Surrogate-model predictions

Task: estimate the ML-r2SCAN+rVV10 result for a film of Pm-3m FeNi3 (100) on Pm-3m HfRu (100).
Answer: work of separation W_sep 4.73 J m-2

Task: estimate the ML-r2SCAN+rVV10 result for a film of P4/mbm Ta3B2 (110) on Pnma SrZnO2 (001) (remark: this method failed a lab check: work of separation).
Answer: work of separation W_sep 2.75 J m-2

Q: What does ML-r2SCAN+rVV10 give for a film of I4/mcm Nb5Si3 (110) on Fm-3m ZrN (100)?
A: The work of separation W_sep is 2.5 J m-2.

Q: What does ML-r2SCAN+rVV10 give for a film of Fm-3m PbSe (100) on Fm-3m Mg2Si (110)?
A: The work of separation W_sep is 1.15 J m-2.